Estimated by a model fitted to DFT

* Pnma Co2Si(001) on P6/mmm LaCu2(10-11): estimated r2SCAN+rVV10 work of separation 3 J/m2
* Pm-3m SrHg(111) on Fm-3m Al(100): estimated r2SCAN+rVV10 work of separation 1.6 J/m2
* P-3m1 Ge2Sb2Te5(0001) on Fd-3m C(111): estimated r2SCAN+rVV10 work of separation 1.5 J/m2
* Cmcm YGe(001) on P4/mmm CoPt(001): estimated r2SCAN+rVV10 work of separation 3.3 J/m2
* P4/mmm TaRu(110) on F-43m BeS(100): estimated r2SCAN+rVV10 (remark: this method failed a lab check: work of separation) work of separation 2.2 J/m2
* Fm-3m NbN(100) on I4/mmm Pa(101): estimated r2SCAN+rVV10 work of separation 3.6 J/m2
* Cmcm NiB(010) on I4/mcm Zr2Si(001): estimated r2SCAN+rVV10 work of separation 4.2 J/m2
* Pm-3n Mo3Ge(100) on Pnma PtGe(001): estimated r2SCAN+rVV10 work of separation 3.3 J/m2
* P63/mmc Ti2AlN(0001) on Fd-3m C(100): estimated r2SCAN+rVV10 (remark: this method failed a lab check: work of separation) work of separation 6.1 J/m2
* Pm-3m MgAg(111) on Pm-3m Ba3SnO(100): estimated r2SCAN+rVV10 work of separation 1.5 J/m2
* Ccce AuSn4(001) on P63/mmc Zn(0001): estimated r2SCAN+rVV10 work of separation 1 J/m2
* Fm-3m Ir(110) on Cmce P(010): estimated r2SCAN+rVV10 (remark: this method failed a lab check: work of separation) work of separation 3.8 J/m2
* P63/mmc Re(10-11) on Pm-3n W(110): estimated r2SCAN+rVV10 work of separation 6 J/m2
* P-62m TaN(10-10) on P-3m1 Sc2C(10-10): estimated r2SCAN+rVV10 work of separation 3.3 J/m2
* P3121 GeO2(10-10) on I4/mmm Li2CN2(101): estimated r2SCAN+rVV10 work of separation 1.7 J/m2
* P213 CoSi(100) on Im-3m Cr(111): estimated r2SCAN+rVV10 work of separation 3.7 J/m2
* Fm-3m LaS(100) on I-4 ZnIn2Se4(100): estimated r2SCAN+rVV10 (remark: this method failed a lab check: work of separation) work of separation 1.1 J/m2
* Cmcm BaPdS2(110) on I-42d CdSiAs2(110): estimated r2SCAN+rVV10 work of separation 0.6 J/m2
* C2/m Hf2Te(100) on P-3m1 TiTe2(0001): estimated r2SCAN+rVV10 work of separation 1 J/m2
* Pnma TiSi(110) on Pm-3m SrTl(100): estimated r2SCAN+rVV10 work of separation 1.6 J/m2
* I4/mcm Mo5Si3(110) on Fm-3m Co2MnSi(110): estimated r2SCAN+rVV10 work of separation 4 J/m2
* P6/mmm YCu5(10-10) on F-43m LiZnN(110): estimated r2SCAN+rVV10 (remark: this method failed a lab check: work of separation) work of separation 2.4 J/m2
* P4/nmm BiOI(001) on P4mm PbTiO3(100): estimated r2SCAN+rVV10 work of separation 0.5 J/m2
* Cu(001) on SrO(110) (rock salt structure): estimated r2SCAN+rVV10 (remark: this method failed a lab check: a work of adhesion's change between two substrates) work of separation 1.4 J/m2